* amorphous Co73Ta27: ML-DFT (r2SCAN) (remark: a learned potential made the glass) volumetric mass density 12.09 g/cm3
* face-centered cubic zinc, isolated Mg impurity: ML-DFT (r2SCAN) enthalpy of solution from the pure element 0.01 eV
* TaTi$_{2}$AlV$_{2}$C$_{2}$ [#6]: ML-DFT (r2SCAN) electrical resistivity at 300 K 33.8 μΩ-cm
* CuAl$_{2}$SiTe$_{6}$ [#166], neutral Te vacancy (V$_{\mathrm{Te}}$), μ_Te at the Te-rich limit: ML-r²SCAN+rVV10 E$_{f}$ 0.87 eV